Machine-learning estimates, not calculations

Re_i with charge 0 in monoclinic HfO2 was studied in estimated HSE06, where its energy barrier for diffusion (excluding formation) equals 2.73 eV.